niobium diselenide contact to 1L-MoSSe (S side down)
functional: ML-r²SCAN+rVV10
unrelaxed work of adhesion: 0.31 J m-2

platinum (111) contact to 1L-MoS₂
functional: ML-r²SCAN+rVV10
unrelaxed work of adhesion: 1.22 J m-2